ML-r2SCAN+rVV10 gives SiHfO$_x$N$_y$ glass (Si:Hf = 90:10, O:N = 52:48) (remark: a learned potential made the glass) a formation energy relative to the pure elements of -2.02 eV per atom.
ML-r²SCAN predicts that Hf$_{0.51}$W$_{0.25}$N$_{0.24}$ glass (remark: a learned potential made the glass) has a formation energy relative to the pure elements of -0.56 eV per atom.
ML-r2SCAN+rVV10 gives amorphous Sb56Ge9Te23Se12 (remark: a learned potential made the glass) a formation energy relative to the pure elements of 0.04 eV per atom.
ML-r2SCAN+rVV10 gives Si$_{0.85}$La$_{0.11}$B$_{0.04}$O$_{1.925}$ glass (remark: a learned potential made the glass) a formation energy relative to the pure elements of -3.04 eV per atom.
ML-r2SCAN+rVV10 gives amorphous Al43Mg23Ba18As16 oxynitride with 16% N (remark: a learned potential made the glass) a formation energy relative to the pure elements of -2.63 eV per atom.
ML-r2SCAN+rVV10 gives InO$_x$N$_y$ glass (O:N = 89:11) (remark: a learned potential made the glass) a formation energy relative to the pure elements of -1.62 eV per atom.
ML-r2SCAN+rVV10 gives Nb$_{0.66}$Ge$_{0.19}$Zr$_{0.15}$O$_{2.33}$ glass (remark: a learned potential made the glass) a formation energy relative to the pure elements of -2.76 eV per atom.
ML-r2SCAN+rVV10 gives Ge$_{0.04}$Si$_{0.18}$Sb$_{0.32}$Te$_{0.46}$ glass (remark: a learned potential made the glass) a formation energy relative to the pure elements of 0.06 eV per atom.
ML-r2SCAN+rVV10 predicts that amorphous Hf65Lu32Si3 oxide (remark: a learned potential made the glass) has a formation energy relative to the pure elements of -3.74 eV per atom.
ML-r2SCAN+rVV10 gives amorphous As57Si43 oxide (remark: a learned potential made the glass) a formation energy relative to the pure elements of -2.15 eV per atom.
ML-r2SCAN+rVV10 gives Bi$_{0.68}$Ge$_{0.32}$O$_{1.66}$ glass (remark: a learned potential made the glass) a formation energy relative to the pure elements of -1.48 eV per atom.
ML-r2SCAN+rVV10 gives amorphous Si7Te68S25 (remark: a learned potential made the glass) a formation energy relative to the pure elements of -0.01 eV per atom.